Machine-learning estimates, not calculations

cubic Au (111)/tetragonal VNi₃ (001) by ML-r2SCAN+rVV10 -> ideal work of separation (W_sep) 3.7 J/m2
rock salt-structured TaC (001)–Co (0001) interface by ML-r2SCAN+rVV10 (remark: this method has passed no lab check, and failed one on pairs that react) -> separation work 3.17 J/m2
Im-3m Ir3Ge7(100) on Pnnm RuP2(101) by ML-r2SCAN+rVV10 (remark: this method failed a lab check: work of separation) -> ideal work of separation (W_sep) 2.45 J/m2
W (100) [Im3̄m]/cubic ErMg (110) by ML-r2SCAN+rVV10 -> ideal work of separation (W_sep) 3.74 J/m2